| Formula | Symmetry | Method | Work function Φ [eV] |
|---|---|---|---|
| (0 0 1)-oriented intermetallic Ti2NiCu3 surface | Fddd | ML-PBEsol | 4.61 |